Surrogate-model predictions

estimated r²SCAN+rVV10 run on Pm-3m CuAu3(110) on Pnma SrHfO3(001) (remark: this method failed a lab check: work of separation) finished: work of separation = 1.54 J/m²
estimated r²SCAN+rVV10 run on HfSi2(111) (C49 type) with a Pt3Sn(111) overlayer (remark: this method has passed no lab check, and failed one on pairs that react) finished: work of separation = 3.23 J/m²
estimated r²SCAN+rVV10 run on I4/mmm NbGa3(001) on Fd-3m HfMo2(100) finished: work of separation = 4.34 J/m²
estimated r²SCAN+rVV10 run on orthorhombic VB(010)/B2 ErMg(100) stack finished: work of separation = 3.46 J/m²
estimated r²SCAN+rVV10 run on γ′-Cu3Al(001)/bcc Nb(100) stack finished: work of separation = 3.42 J/m²
estimated r²SCAN+rVV10 run on hexagonal AuSn(10-10)/trigonal BaMg2P2(10-11) stack (remark: this method failed a lab check: work of separation) finished: work of separation = 0.87 J/m²
estimated r²SCAN+rVV10 run on BaWO4(101) (scheelite type) with a Pb(001) overlayer (remark: this method failed a lab check: a work of adhesion's change between two substrates) finished: work of separation = 0.33 J/m²
estimated r²SCAN+rVV10 run on ZrC(001) (rock salt type) with a Rh(111) overlayer (remark: this method has passed no lab check, and failed one on pairs that react) finished: work of separation = 3.66 J/m²
estimated r²SCAN+rVV10 run on orthorhombic antiperovskite Ba3GeO(010)/tetragonal Sr2ZnN2(001) stack finished: work of separation = 0.78 J/m²
estimated r²SCAN+rVV10 run on Ti2N(110) (anti-rutile type) with a Ni(111) overlayer (remark: this method has passed no lab check, and failed one on pairs that react) finished: work of separation = 3.87 J/m²
estimated r²SCAN+rVV10 run on WC-type MoP(10-11)/hexagonal MoSe2(0001) stack (remark: this method failed a lab check: work of separation) finished: work of separation = 0.93 J/m²
estimated r²SCAN+rVV10 run on I4/mcm Cr5B3(001) on Fm-3m PtSn2(111) finished: work of separation = 2.9 J/m²
estimated r²SCAN+rVV10 run on cubic LuPd(100)/orthorhombic TiGe2(010) stack finished: work of separation = 2.64 J/m²
estimated r²SCAN+rVV10 run on cubic YB12(110)/cubic RuAl(110) stack finished: work of separation = 4.65 J/m²
estimated r²SCAN+rVV10 run on rhombohedral NiS(11-20)/orthorhombic TiGe2(111) stack finished: work of separation = 1.52 J/m²
estimated r²SCAN+rVV10 run on hexagonal NiSb(10-10)/rhombohedral AgScO2(01-12) stack (remark: this method failed a lab check: work of separation) finished: work of separation = 0.55 J/m²
estimated r²SCAN+rVV10 run on R-3m Y2C(0001) on Pbam Y4C5(100) finished: work of separation = 1.4 J/m²
estimated r²SCAN+rVV10 run on B27-TiB(001)/cubic K2O(110) stack (remark: this method failed a lab check: work of separation) finished: work of separation = 2.03 J/m²
estimated r²SCAN+rVV10 run on Zr(0001) on TaN-ended TaN(10−11) (tungsten carbide structure) (remark: this method has passed no lab check, and failed one on pairs that react) finished: work of separation = 4.55 J/m²
estimated r²SCAN+rVV10 run on Ca(111) on LaScO3(100) (orthorhombic perovskite structure) (remark: this method failed a lab check: a work of adhesion's change between two substrates) finished: work of separation = 1.27 J/m²
estimated r²SCAN+rVV10 run on rhombohedral PdCoO2(01-15)/C15 MgCu2(100) stack finished: work of separation = 3.12 J/m²
estimated r²SCAN+rVV10 run on cubic TmMg(100)/cubic ZrO2(110) stack (remark: this method failed a lab check: work of separation) finished: work of separation = 2.14 J/m²
estimated r²SCAN+rVV10 run on marcasite-type NiSb2(010)/hexagonal perovskite Ba5Ta4O15(0001) stack (remark: this method failed a lab check: work of separation) finished: work of separation = 0.4 J/m²
estimated r²SCAN+rVV10 run on tetragonal Bi2O2Te(112)/chalcopyrite CuBS2(101) stack finished: work of separation = 0.84 J/m²